Surrogate-model predictions

At the ML-estimated r²SCAN+rVV10 level, Fd-3m MgAl2O4 (110) on top of P31c Ge3N4 (10-10) shows a work of separation (WoS) of 2.23 J m-2.
At the ML-estimated r²SCAN+rVV10 level, Pm-3m PdCu3 (110) on top of Pm-3m BaSnO3 (110) (remark: this method failed a lab check: work of separation) shows a work of separation (WoS) of 1.6 J m-2.
According to ML-estimated r²SCAN+rVV10, P6_3/mmc Sm (0001) on top of Fm-3m Co2FeAl (111) has a work of separation (WoS) of 3.77 J m-2.
At the ML-estimated r²SCAN+rVV10 level, P-31c Ti3O(0001) on P63/mmc LiO(0001) (remark: this method failed a lab check: work of separation) shows a work of separation (WoS) of 11.94 J m-2.
According to ML-estimated r²SCAN+rVV10, Ru(0001) on CaO(110) (rock salt structure) (remark: this method failed a lab check: a work of adhesion's change between two substrates) has an interfacial cleavage energy of 1.62 J m-2.
According to ML-estimated r²SCAN+rVV10, Fm-3m Rh(110) on I-42d CuBSe2(101) (remark: this method failed a lab check: work of separation) has a work of separation (WoS) of 2.58 J m-2.
According to ML-estimated r²SCAN+rVV10, P6_3/mmc CuS (0001) on top of P-3m1 Co2AlSi2 (11-20) has a work of separation (WoS) of 1.65 J m-2.
At the ML-estimated r²SCAN+rVV10 level, R-3m LaCuO2 (01-12) on top of P2_1/c ZrO2 (111) shows a work of separation (WoS) of 1.37 J m-2.
According to ML-estimated r²SCAN+rVV10, Fm-3m Co2MnGa (110) on top of F-43m GaAs (110) (remark: this method failed a lab check: work of separation) has a work of separation (WoS) of 2.22 J m-2.
At the ML-estimated r²SCAN+rVV10 level, I4/mcm Co2B (110) on top of Fm-3m KCl (100) (remark: this method failed a lab check: work of separation) shows a work of separation (WoS) of 0.53 J m-2.
According to ML-estimated r²SCAN+rVV10, C2/m Lu2Si2O7 (110) on top of F-43m ScNiBi (100) has a work of separation (WoS) of 1.12 J m-2.
According to ML-estimated r²SCAN+rVV10, P-6m2 WN (0001) on top of P6_3/mmc Ti2InN (0001) has a work of separation (WoS) of 6.86 J m-2.
According to ML-estimated r²SCAN+rVV10, In (101)/Li2CO3 (001) (remark: this method failed a lab check: a work of adhesion's change between two substrates) has an interfacial cleavage energy of 0.35 J m-2.
According to ML-estimated r²SCAN+rVV10, Fm-3m TaC (100) on top of Fddd TiGe2 (111) has a work of separation (WoS) of 1.37 J m-2.
According to ML-estimated r²SCAN+rVV10, Pm-3m YPt3 (100) on top of Im-3m Na (110) has a work of separation (WoS) of 2.03 J m-2.
According to ML-estimated r²SCAN+rVV10, Fdd2 Y3Ge5(001) on P63/mmc CrSb(10-10) has a work of separation (WoS) of 1.46 J m-2.